Machine-learning estimates, not calculations

monoclinic hafnia (P2_1/c), pair made of a calcium substitutional on hafnium and vanadium in an interstitial position by ML-HSE06 hybrid DFT (remark: shallow levels aren't counted) -> E(-1/-2) - E_VBM 4.55 eV
SiC (P63mc), Sc on the Si site paired with a Si vacancy in charge state -1, 4H by estimated r2SCAN -> diffusion barrier 4.43 eV